Surrogate-model predictions for materials that may not exist.

Calculations on TaNbAl2 (P4/mmm) with ML-r2SCAN yield a 66 component of the elastic stiffness tensor in Voigt notation of 123 GPa.